{"compound": "Al(111)–single-layer SnSe2 interface", "method": "ML-r2SCAN+rVV10", "rigid work of separation [J/m2]": 4.88}
{"compound": "Pd(100)–single-layer WSSe (S side down) interface", "method": "ML-r2SCAN+rVV10", "rigid work of separation [J/m2]": 1.50}
{"compound": "Co(0001)–single-layer phosphorene interface", "method": "ML-r2SCAN+rVV10", "rigid work of separation [J/m2]": 3.27}
{"compound": "Sn(101)–single-layer GaSe interface", "method": "ML-r2SCAN+rVV10", "rigid work of separation [J/m2]": 0.28}
{"compound": "Mg(0001)–single-layer MoS2 interface", "method": "ML-r2SCAN+rVV10", "rigid work of separation [J/m2]": 0.64}
{"compound": "Rh(111)–single-layer WSi2N4 interface", "method": "ML-r2SCAN+rVV10", "rigid work of separation [J/m2]": 0.54}
{"compound": "Tl(10-10)–single-layer Bi2Te3 interface", "method": "ML-r2SCAN+rVV10", "rigid work of separation [J/m2]": 0.45}
{"compound": "Pb(100)–single-layer SnS2 interface", "method": "ML-r2SCAN+rVV10", "rigid work of separation [J/m2]": 0.46}
{"compound": "monolayer Bi2Te3 on Ru(10-11)", "method": "ML-r2SCAN+rVV10", "rigid work of separation [J/m2]": 2.98}
{"compound": "Tl(10-10)–single-layer BiOCl interface", "method": "ML-r2SCAN+rVV10", "rigid work of separation [J/m2]": 0.30}
{"compound": "Al(110)–single-layer SnO interface", "method": "ML-r2SCAN+rVV10", "rigid work of separation [J/m2]": 0.63}
{"compound": "Td-MoTe2–single-layer WS2 interface", "method": "ML-r2SCAN+rVV10", "rigid work of separation [J/m2]": 0.26}